{"formula": "Im-3m V(110) on P-3m1 BaMg2P2(0001)", "xc": "ML-r2SCAN+rVV10", "remark": "this method failed a lab check", "ideal work of separation [J/m²]": 2.0}
{"formula": "FeRh(110)/TiSi₂(111) (Fddd)", "xc": "ML-r2SCAN+rVV10", "remark": "this method failed a lab check", "ideal work of separation [J/m²]": 3.5}
{"formula": "Ru(0001)/hexagonal BN(0001)", "xc": "ML-r2SCAN+rVV10", "remark": "this method failed a lab check", "ideal work of separation [J/m²]": 0.6}
{"formula": "CdBr₂(0001) [4H polytype]/GdNbO₄(221̄)", "xc": "ML-r2SCAN+rVV10", "remark": "this method failed a lab check", "ideal work of separation [J/m²]": 0.3}